Estimated by a model fitted to DFT

SrPd2(100) grown on Pa(110) / ML-r²SCAN+rVV10 / work of separation 3.43 J/m²
P63/mmc Co(10-11) on I4/mcm CuAl2(101) / ML-r²SCAN+rVV10 / work of separation 3.87 J/m²
P-3m1 Sc2C(0001) on Pm-3m LaZn(100) / ML-r²SCAN+rVV10 / work of separation 2.38 J/m²
NbAs2(20-1) grown on MoP(10-10) / ML-r²SCAN+rVV10 / work of separation 1.69 J/m²
PrSF(001) grown on TiNiSn(100) / ML-r²SCAN+rVV10 / work of separation 1.88 J/m²
Sr(001) in contact with MoN(10−11) / ML-r²SCAN+rVV10 (remark: this method has passed no lab check, and failed one on pairs that react) / work of separation 1.92 J/m²
hexagonal CdSe(0001)A grown on Fe2O3(0001) / ML-r²SCAN+rVV10 / work of separation 0.92 J/m²
tetragonal YSi2(101) grown on La2O2S(01-11) / ML-r²SCAN+rVV10 (remark: this method failed a lab check: work of separation) / work of separation 1.27 J/m²